Formula  Space group  Case  Theory  Remark  Result
Ac4ScInGa2O12  C2/c  -  ML-r²SCAN  -  optical permittivity ε_opt 4.41
Pb impurity in Ti at T = 550 K  -  -  ML-r²SCAN  -  free energy of solute segregation to grain boundaries -0.35 eV
non-crystalline Al0.63Ti0.27Ta0.1O1.73  -  -  ML-r2SCAN+rVV10  a learned potential made the glass  Young's modulus 144 GPa
P4/mmm FePt(001) on P-3m1 CaZn2As2(0001)  -  -  ML-r2SCAN+rVV10  this method failed a lab check  ideal work of separation 2.18 J/m2
Mn3Au4NO7  R3  -  ML-r2SCAN+U  -  bulk modulus K 86 GPa
GaP0.4375As0.5625/AlP0.8125As0.1875 heterojunction, coherently strained to (001)-oriented InP  -  -  ML-HSE06+SOC  this method failed a lab check  conduction band offset (AlAs0.1875P0.8125 relative to GaAs0.5625P0.4375) -0.16 eV
LaCu2O4  Pmmm  -  ML-r2SCAN+U  -  estimated band gap Eg 0.24 eV
Ba6PdPtAu  P-31c  (10-12) surface  ML-r²SCAN  -  workfunction 2.36 eV